| formula | space group | case | functional | remark | result |
|---|---|---|---|---|---|
| K3GaO3 | C2/m | - | ML-r2SCAN | - | effective mass of electrons 0.43 m0 |
| RuP4 | P-1 | N on P's site | ML-HSE06 | further charges may be stable | (0/-) CTL above the VBM 1.64 eV |
| Sb₅₆Se₂₃Te₂₁ glass | - | - | ML-r²SCAN+rVV10 | a learned potential made the glass | Young's modulus of elasticity 23.9 GPa |
| ScRuP | P-62m | Ru and Sc on each other's sites, charge: 0 | ML-r2SCAN | - | formation energy of a close antisite pair 3.13 eV |